According to ML-DFT (r2SCAN), PdTa on top of amorphous HfO2 (remark: a learned potential made the glass; this method failed a lab check) has an effective work function of 4.0 eV.
At the ML-DFT (r2SCAN) level, crystalline Mo3NbN4 on amorphous Al2O3 (remark: a learned potential made the glass; this method failed a lab check) shows an effective work function of 3.6 eV.